Predictions of a model fitted to DFT for possibly hypothetical materials (not first-principles results):

Calculations on Ge$_2$H$_6$Se (space group P4$_3$2$_1$2) with ML-HSE yield an estimated bandgap of 4.6 eV. Calculations on the SnSe$_2$ monolayer/Cu(110) interface with ML-r2SCAN+rVV10 yield a W$_{ad}$ (unrelaxed) of 3.7 J/m2. With ML-r²SCAN, we obtain for a crystalline Hf$_3$Tl gate on a-ZrO$_2$ (remark: a learned potential made the glass; this method failed a lab check) an effective work function (EWF) of 3.6 eV. With ML-r²SCAN, we obtain for Ru3Pd (space group P63/mcm) a bulk elastic modulus of 295 GPa. Calculations on amorphous Ti$_{44}$Te$_{45}$S$_{11}$ with ML-r2SCAN+rVV10 (remark: a learned potential made the glass) yield a material density of 5.1 g cm⁻³. Calculations on a neutral O-site vacancy (V$_{\mathrm{O}}$) in Zn$_5$Mo$_5$Se$_8$O$_{12}$ (space group I$\bar{4}$m2) (O-rich chemical potentials) with ML-r2SCANh yield a defect formation energy of 4.5 eV. With ML-r²SCAN, we obtain for the (100) surface of CaNi$_4$Sn$_2$ (space group P4$_2$/mnm) a work function of 3.0 eV. Calculations on Ca$_4$P$_2$Se (space group I$\bar{4}$2d) with ML-r2SCAN+rVV10 (remark: without LO-TO splitting) yield an ω$_{max}$(Γ) of 292 cm^-1. With ML-r²SCAN, we obtain for YTaO$_4$ (yttrium orthotantalate) (space group P2$_1$/c) a G of 85 GPa. With ML-r2SCAN+rVV10 with HSE06 band edges, we obtain for Pnma Sr2Si(001) on P212121 As2O5(100) a valence band discontinuity ΔE$_v$ (positive if higher in the film) of 3.5 eV. Calculations on Hf$_4$FeC$_3$P$_2$ (space group P$\bar{4}$n2) with ML-r²SCAN yield a G of 136 GPa. Calculations on the (111) surface of LiCu$_2$F$_5$ (space group C2/c) (from the bulk band edges) with ML-HSE yield an ionization potential of 8.8 eV.